{"compound": "glassy Ge₀.₁₆Se₀.₈₄", "method": "an ML model of a learned potential", "dens. [g cm⁻³]": 4.0}